Output of a DFT surrogate for known or invented materials (not simulated directly):

compound & symmetry & theory & effective mass of a hole (m*$_{h}$) [m0] \\
\hline
Cu$_{2}$ZrS$_{3}$ & P2$_{1}$/m & ML-r2SCAN+rVV10 & 1.1 \\
LiScNiSn & F$\bar{4}$3m & ML-r2SCAN & 0.4 \\
Rb$_{2}$Ge$_{3}$Se$_{4}$ & C2/c & ML-r2SCAN+rVV10 & 1.1 \\
Y$_{6}$MoO$_{12}$ & R$\bar{3}$ & ML-r2SCAN+rVV10 & 4 \\